Surrogate-model predictions for materials that may not exist (not calculations)

With ML-r2SCAN with HSE06 band edges, we obtain for a substitutional silicon impurity at the vanadium site (Si_V) in monoclinic V4Ag2O11 (No. 12) (remark: further charges may be stable) an acceptor level (0/-1) above Ev of 0.75 eV. Calculations on a substitutional antimony impurity at the arsenic site (Sb_As) in tetragonal Co5Ta4As5 (No. 82) with ML-HSE06 (remark: further charges may be stable) yield an acceptor level (0/-1) above Ev of 1.74 eV. With ML-r2SCAN with HSE06 band edges, we obtain for a substitutional nitrogen impurity at the oxygen site (N_O) in PbFCl-type NdOCl (remark: further charges may be stable; 4f levels left out) an acceptor level (0/-1) above Ev of 2.19 eV. Calculations on a substitutional tantalum impurity at the boron site (Ta_B) in monoclinic K3BAs2 (No. 15) with ML-DD-RSH-CAM (remark: further charges may be stable) yield an acceptor level (0/-1) above Ev of 2.40 eV. With ML-r2SCAN with HSE06 band edges, we obtain for Cr on Mg's site in BaMgAsF (P4/nmm) (remark: further charges may be stable) an acceptor level (0/-1) above Ev of 1.41 eV. With ML-HSE06, we obtain for a substitutional magnesium impurity at the aluminum site (Mg_Al) in hexagonal BaAlBO3F2 (No. 190) (remark: further charges may be stable) an acceptor level (0/-1) above Ev of 1.12 eV. With ML-r2SCAN+rVV10 with HSE06 band edges, we obtain for Te on Mg's site in MgTe (F-43m) (remark: further charges may be stable) an acceptor level (0/-1) above Ev of 2.03 eV. With ML-r2SCAN with HSE06 band edges, we obtain for interstitial H in CuAlCl4 (P-42c) (remark: further charges may be stable) an acceptor level (0/-1) above Ev of 2.16 eV. With ML-r2SCAN with HSE06 band edges, we obtain for a substitutional iridium impurity at the antimony site (Ir_Sb) in orthorhombic ScRb3Sb2 (No. 72) (remark: further charges may be stable) an acceptor level (0/-1) above Ev of 0.91 eV. Calculations on a substitutional magnesium impurity at the gallium site (Mg_Ga) in tetragonal Ga2GeSe (No. 122) with ML-r2SCAN with HSE06 band edges (remark: further charges may be stable) yield an acceptor level (0/-1) above Ev of 0.36 eV. With ML-r2SCAN with HSE06 band edges, we obtain for a substitutional silicon impurity at the phosphorus site (Si_P) in orthorhombic Cd2GeP4 (No. 62) (remark: further charges may be stable) an acceptor level (0/-1) above Ev of 0.09 eV. With ML-HSE06, we obtain for a substitutional nitrogen impurity at the oxygen site (N_O) in rhombohedral Pt3Ca2O8 (No. 166) (remark: further charges may be stable) an acceptor level (0/-1) above Ev of 1.58 eV. Calculations on a substitutional arsenic impurity at the tellurium site (As_Te) in tetragonal ordered Hg0.5Cd0.5Te (No. 115) with ML-r2SCAN+rVV10 with HSE06 band edges (remark: further charges may be stable) yield an acceptor level (0/-1) above Ev of 0.06 eV. Calculations on a substitutional carbon impurity at the tellurium site (C_Te) in triclinic ordered Tl2Te0.5Se2.5 (No. 2) with ML-HSE06 (remark: further charges may be stable) yield an acceptor level (0/-1) above Ev of 0.62 eV. Calculations on Eu on Sn's site in Ag6Hg3Sn4S12 (R3) with ML-HSE06 (remark: further charges may be stable) yield an acceptor level (0/-1) above Ev of 0.46 eV. Calculations on Mn vacancy in Mn3SiO8 (P31) with ML-HSE06 (remark: further charges may be stable) yield an acceptor level (0/-1) above Ev of 1.59 eV. Calculations on interstitial antimony (Sb_i) in triclinic In2Ba6K3SbP16 (No. 1) with ML-HSE06 (remark: further charges may be stable) yield an acceptor level (0/-1) above Ev of 1.09 eV. With ML-r2SCAN with HSE06 band edges, we obtain for Zn on Al's site in AlN (P63mc) (remark: further charges may be stable) an acceptor level (0/-1) above Ev of 1.16 eV. With ML-r2SCAN with HSE06 band edges, we obtain for interstitial P in LuSc2In9P12 (I-42m) (remark: further charges may be stable) an acceptor level (0/-1) above Ev of 1.21 eV. With ML-HSE06, we obtain for interstitial H in Pb2ZrTiO6 (R3m) (remark: further charges may be stable) an acceptor level (0/-1) above Ev of 3.53 eV. With ML-r2SCAN with HSE06 band edges, we obtain for O on F's site in LiSbF6 (R-3) (remark: further charges may be stable) an acceptor level (0/-1) above Ev of 5.15 eV. With ML-r2SCAN+rVV10 with HSE06 band edges, we obtain for an antimony vacancy defect (Vac_Sb) in orthorhombic ordered GaSb0.25As0.25P0.5 (No. 31) (remark: further charges may be stable) an acceptor level (0/-1) above Ev of 0.48 eV. Calculations on a substitutional platinum impurity at the oxygen site (Pt_O) in monoclinic Ti4Ba2O9F2 (No. 12) with ML-r2SCAN with HSE06 band edges (remark: further charges may be stable) yield an acceptor level (0/-1) above Ev of 2.89 eV.